Estimates, from a fitted model

For each compound: ML-estimated bandgap [eV]; ML-estimated modulus of elasticity [GPa]
P3H9IrF3 | 4.36 21.5
AsCl5 | 3.05 11.5
VBiPbO5 | 2.76 61
AgSb3S5 (space group C2/m) | 1.50 32.8
As0.03P0.97 | 0.49 47.6
Ba6Fe2O20SSi6 | 3.27 96
SmAgTeS | 1.59 61
Ba3ScGaO6 | 4.34 131
Sn2O0.4S0.6I2 | 1.67 24.2
Cd0.04Zn1.96NCl | 3.12 84
Tm2HfS5 | 1.43 118
Li0.4K0.6MgSb | 1.09 44.5
Y0.1Bi2.9Se2NO11 | 3.64 51
Rb2SeBr6 | 2.05 19.9
ErV2BiS8 | 1.02 52
CeBe3P3 | 0.44 150